Throughout this document, values are a machine-learned model's estimates of what the named functional would produce, not calculations or measurements. Some random noise has been added.

The ML-predicted r2SCAN functional places the segregation energy (minimum dopant energy over interface sites minus its energy within the semiconductor) for a single S interstitial where Ni2Ga3 meets Si(110) (remark: an idealized interface) at -1.8 eV.
The ML-predicted r2SCAN value of the bulk-to-interface transfer energy (dopant energy at the best interface site minus that in the semiconductor) for one S atom in place of a host Si atom at the junction of WNi4 (relaxed from COD 1523560) and Si(001) (remark: an idealized interface) is about -1.9 eV.
System: one Ge atom in place of a host Si atom at the boundary between Si(111) and a film of TaRu (remark: an idealized interface); functional: ML-predicted r2SCAN; minimum segregation energy (interface minus semiconductor interior, at the most favourable site): 0.1 eV.
Turning to an interstitial Li atom at the interface that SiGe(001) forms with Hf (remark: an idealized interface), the ML-predicted r2SCAN dopant segregation energy (positive if the dopant prefers the semiconductor interior to every interface site) amounts to -0.6 eV.
Next is vanadium at an interstitial site sitting between the Ba film and the Si(001) surface (remark: an idealized interface), where ML-predicted r2SCAN puts the segregation energy (best interface site versus semiconductor bulk, negative values favour pile-up) at about -1.55 eV.
Question: For the Pb (fcc)/Ge(001) heterointerface hosting the Cr interstitial (remark: an idealized interface), what is the interface segregation energy in ML-predicted r2SCAN? Answer: about -1.14 eV.
This section concerns a single Pt interstitial at the buried interface of Ti (hcp)-covered SiGe(110) (remark: an idealized interface), whose interfacial segregation energy (energy at the preferred interface site, taking the semiconductor interior as zero) in ML-predicted r2SCAN is -2.8 eV.
The value we adopt for the ML-predicted r2SCAN interface segregation energy (referenced to the dopant inside the semiconductor, negative if the best interface site attracts it) of an interface between NiSi2 (fluorite type) and Ge(110) containing one Zn atom in place of a host Ge atom (remark: an idealized interface) is about -0.7 eV.
Our ML-predicted r2SCAN estimate of the segregation energy (dopant energy at the best interface site minus that inside the semiconductor) for a single Ta interstitial where ScSb (relaxed from COD 1527139) meets Si(001) (remark: an idealized interface) is -2.1 eV.
Within the ML-predicted r2SCAN approximation, the interfacial segregation energy for the Pd (fcc)/Si(111) heterointerface hosting Zr at an interstitial site (remark: an idealized interface) takes the value -1.7 eV.
The ML-predicted r2SCAN data give the bulk-to-interface segregation energy for substitutional B located at the SiGe(001)/Tl (hcp) boundary (remark: an idealized interface) as -0.2 eV.
